Within ML-r2SCAN, La8PdIn2 in Immm is found to have an interband ε2 averaged over 800–2500 nm of 49.2.
Within ML-r2SCAN, Ni5AuAl4 in P4/mmm, no. 123 is found to have a K of 179 GPa.
Within ML-r²SCAN+rVV10 shifted to the HSE06 gap, B16H12BrMnN2O3Se in P-1 is found to have a long-wavelength birefringence of 0.089.
Zr4Bi2O in Fd-3m, no. 227 was studied in ML-r2SCAN, where its Debye-averaged speed of sound equals 2.42 km s⁻¹.
Within ML-r²SCAN+U, Pb2VF7 in P21/c, no. 14 is found to have an elastic modulus c33 of 84 GPa.
Zr18NiSn6Pd2 in P-62m was studied in ML-r2SCAN, where its free-carrier plasma energy without interband screening equals 2.85 eV.
Within ML-r2SCAN, Sr2Ga3Sn in P6/mmm, no. 191 is found to have a universal anisotropy factor AU of 0.264.
Fr2Rb4Zn2O5 in C2/m, no. 12 was studied in ML-r²SCAN+SOC, where its conduction-band spin splitting equals 0.0 meV.
Sr4Sn6SbPPd4Pt4 in P-6m2, no. 187 was studied in ML-r2SCAN, where its reflectance at 450 nm equals 39.9 %.
Within ML-r2SCAN, ZrMn7GaNi46Ir7 in Fm-3m is found to have a lowest plasmon frequency of 14.3 eV.
BaMnAs2 in P4/nmm, no. 129 was studied in ML-r2SCAN, where its maximum sphere-projected spin moment equals 3.94 μ_B.
Y3Ga11 in Immm, no. 71 was studied in ML-r2SCAN, where its CIELAB lightness L* equals 85.5.